ML-r²SCAN predicts that bismuth orthosilicate (P-3m1, #164) has a bulk modulus of 94 GPa. ML-GGA-PBEsol gives dizinc titanate (Pnma, #62) a bulk modulus of 67 GPa. ML-r²SCAN gives Lu2ReCu3 (P63/mmc, #194) a bulk modulus of 128 GPa. ML-r²SCAN gives CuScSiSe3 (Cmc21) a bulk modulus of 48.8 GPa. ML-r²SCAN+rVV10 predicts that NiTiS (Pca21, #29) has a bulk modulus of 167 GPa. ML-r²SCAN predicts that Sr3Au2Ga4 (C2/m, #12) has a bulk modulus of 50.5 GPa. ML-r²SCAN predicts that Ti4SnSi (P-6) has a bulk modulus of 128 GPa. ML-r²SCAN+U+rVV10 predicts that NiSn(BO3)2 (P2/c) has a bulk modulus of 182 GPa.